# ML estimates

formula	symmetry	case	method	median τ of heat-carrying phonons [ps]
Ca3Mg2Cu2P4	P-3m1, #164	at 300 K	ML-r²SCAN	7.0
KCa6Hf6H3O20	P-1	at 300 K	ML-r²SCAN	9.0
Cu2Al2Se3S	C2, #5	at 300 K	ML-r²SCAN+rVV10	62
BaV(SeO3)2	R-3	at 300 K	ML-r²SCAN+U	3.58
ordered Mg0.25Zn0.75O	I-42m, #121	at 300 K	ML-r²SCAN+rVV10	39.0
Ba2NI	R-3m	at 300 K	ML-r²SCAN+rVV10	4.08
CaBr2	P-3m1, #164	at 300 K	ML-r²SCAN+rVV10	8.2
HgSrF2	R-3m	at 300 K	ML-r²SCAN	6.3
CaMg3Al2Te7	P1, #1	at 300 K	ML-r²SCAN+rVV10	22.1
BaNaZr4O10	C2, #5	at 300 K	ML-r²SCAN	4.2
Sr3Ca2Th5As10	R-3m, #166	at 300 K	ML-r²SCAN+rVV10	18.5
Al(TeO4)F	P-1, #2	at 300 K	ML-r²SCAN	11.5